Estimates for ideal, clean interfaces

{"formula": "film of hexagonal Zr₃Al₃C₅(0001) on fluorite-type PtIn₂(111)", "xc": "ML-estimated r2SCAN+rVV10", "work of separation [J/m²]": 1.87}
{"formula": "R-3m PdCoO2(01-12) on Imma Zn2SnO4(010) [spinel (110)]", "xc": "ML-estimated r2SCAN+rVV10", "remark": "this method failed a lab check: work of separation", "work of separation [J/m²]": 1.68}
{"formula": "film of cubic MgPd(111) on cubic HfW₂(100)", "xc": "ML-estimated r2SCAN+rVV10", "work of separation [J/m²]": 4.01}
{"formula": "film of cubic ZnS(111)B on cubic PbSe(111)", "xc": "ML-estimated r2SCAN+rVV10", "work of separation [J/m²]": 0.74}
{"formula": "film of orthorhombic GeAsSe(001) on orthorhombic OsP₂(010)", "xc": "ML-estimated r2SCAN+rVV10", "work of separation [J/m²]": 0.44}
{"formula": "film of cubic Cu₃Au(100) on rhombohedral LaAlO₃(101̄4)", "xc": "ML-estimated r2SCAN+rVV10", "remark": "this method failed a lab check: work of separation", "work of separation [J/m²]": 1.22}
{"formula": "Au(111) on top of HfC(110) (rock salt type)", "xc": "ML-estimated r2SCAN+rVV10", "remark": "this method has passed no lab check, and failed one on pairs that react", "work of separation [J/m²]": 3.36}
{"formula": "film of TiSi₂(010) (Cmcm) on tetragonal TiGa₃(001)", "xc": "ML-estimated r2SCAN+rVV10", "work of separation [J/m²]": 3.2}
{"formula": "film of rhombohedral B₆P(0001) on t-HfO₂(101)", "xc": "ML-estimated r2SCAN+rVV10", "work of separation [J/m²]": 2.32}
{"formula": "film of face-centered cubic Th(111) on body-centered cubic Nb(100)", "xc": "ML-estimated r2SCAN+rVV10", "work of separation [J/m²]": 3.25}
{"formula": "film of fcc Cu(110) on cubic VFeSb(110)", "xc": "ML-estimated r2SCAN+rVV10", "remark": "this method failed a lab check: work of separation", "work of separation [J/m²]": 2.74}
{"formula": "film of emplectite BiCuS₂(001) on tetragonal AcOBr(001)", "xc": "ML-estimated r2SCAN+rVV10", "work of separation [J/m²]": 0.25}
{"formula": "film of D0a Cu₃Al(100) on cubic CoGa(111)", "xc": "ML-estimated r2SCAN+rVV10", "work of separation [J/m²]": 3.41}
{"formula": "film of tetragonal Co₂B(110) on cubic Nb₃Ge(111)", "xc": "ML-estimated r2SCAN+rVV10", "work of separation [J/m²]": 5.54}
{"formula": "Al(001) on top of CaMoO₄(112) (scheelite type)", "xc": "ML-estimated r2SCAN+rVV10", "remark": "this method failed a lab check: a work of adhesion's change between two substrates", "work of separation [J/m²]": 0.67}
{"formula": "P6222 NbGe2(0001) on R-3c GaF3(0001)", "xc": "ML-estimated r2SCAN+rVV10", "remark": "this method failed a lab check: work of separation", "work of separation [J/m²]": 1.58}